Predictions of a model fitted to DFT for known or invented materials:

With ML-DFT-r2SCAN, we obtain for Au3Ti2GeB8 (P1) a ρ(300 K) of 23.7 μΩ-cm.
Calculations on MgIr4Zn2Si (P4/mmm) with ML-DFT-r2SCAN yield a ρ(300 K) of 4.00 μΩ-cm.
With ML-PBEsol+SOC, we obtain for TaAs (P-62m) a ρ(300 K) of 24.5 μΩ-cm.
Calculations on V4CN (C2/m) with ML-DFT-r2SCAN yield a ρ(300 K) of 26.3 μΩ-cm.
With ML-DFT-PBEsol, we obtain for MnPd3Au12 (P4/mmm) a ρ(300 K) of 5.4 μΩ-cm.
With ML-DFT-r2SCAN, we obtain for Ti6ZnBi (P42nm) a ρ(300 K) of 98 μΩ-cm.
With ML-DFT-r2SCAN, we obtain for Ca5Ru2 (C2/c) a ρ(300 K) of 61 μΩ-cm.
With ML-DFT-r2SCAN, we obtain for Ra2PtIrO2 (Pmmm) a ρ(300 K) of 9.0 μΩ-cm.
Calculations on NiSc6N4 (I4/mmm) with ML-DFT-r2SCAN yield a ρ(300 K) of 22.4 μΩ-cm.
With ML-DFT-r2SCAN, we obtain for Ni2Pt8Zn (C2/m) a ρ(300 K) of 32.6 μΩ-cm.
Calculations on Ti3Mn2Ir (P4/mmm) with ML-DFT-r2SCAN yield a ρ(300 K) of 15.5 μΩ-cm.
With ML-DFT-r2SCAN, we obtain for Li4Mg2ZnAl (R3m) a ρ(300 K) of 8.8 μΩ-cm.
With ML-DFT-PBEsol, we obtain for Cr4C3 (R-3m) a ρ(300 K) of 58 μΩ-cm.
Calculations on Mg3ZnAl12 (P4/mmm) with ML-DFT-r2SCAN yield a ρ(300 K) of 4.41 μΩ-cm.
Calculations on Hf2Al2GaCu2Ag (C2/m) with ML-DFT-r2SCAN yield a ρ(300 K) of 21.0 μΩ-cm.
Calculations on Y2Zn3Ga5Rh5 (Cmc2_1) with ML-DFT-r2SCAN yield a ρ(300 K) of 52 μΩ-cm.